Surrogate-model predictions for known or invented materials (not calculations):

With ML-r2SCAN+rVV10, we obtain for Ge5As5P16 in P-1 a hole effective mass of 0.84 m_0. With ML-r2SCAN meta-GGA, we obtain for Mo7Mg3Sr3H6N16 in P-1 a hole effective mass of 3.9 m_0. Calculations on Cs2VNiS4 in P31m with ML-r2SCAN+rVV10 yield a hole effective mass of 7.3 m_0. With ML-r2SCAN+rVV10, we obtain for SnC2H6F2 in P21/c a hole effective mass of 2.27 m_0. With ML-r2SCAN+rVV10, we obtain for Y2GdLaRb2Cs2Se8 in R3 a hole effective mass of 1.12 m_0. With ML-r2SCAN meta-GGA, we obtain for Al28Lu2C14Se7S10 in Cc a hole effective mass of 1.98 m_0. Calculations on MnNd2BaO5 in P4/mbm with ML-r2SCAN meta-GGA yield a hole effective mass of 11.8 m_0. With ML-r2SCAN+rVV10, we obtain for Sr3Zr3Ge6H16C16O27 in P21/c a hole effective mass of 6.5 m_0. Calculations on AgInCd2SeS3 in Pbam with ML-HSE06 with spin-orbit coupling where it matters, averaged at 300 K, over all directions yield a ⟨m_h*⟩ (HSE06) of 0.85 m_0. With ML-r2SCAN+rVV10, we obtain for Al2CaTe4 in P4/nbm a hole effective mass of 0.58 m_0. With ML-r2SCAN meta-GGA, we obtain for Cu6Zn3Sb4S12 in P1 a hole effective mass of 1.11 m_0. With ML-r2SCAN meta-GGA, we obtain for SnMgNd2O6 in Cm a hole effective mass of 2.15 m_0. With ML-r2SCAN+rVV10, we obtain for Al4ZnCd4Fe2Te5S8 in P-3m1 a hole effective mass of 5.3 m_0. Calculations on Ca2Cs3F7 in P4/mmm with ML-r2SCAN+rVV10 yield a hole effective mass of 7.8 m_0. With ML-r2SCAN meta-GGA, we obtain for Cd3ZnMg4Se4S4 in P3m1 a hole effective mass of 1.08 m_0. With ML-r2SCAN+rVV10, we obtain for Al3CdCuHgTe7 in I-4 a hole effective mass of 0.76 m_0.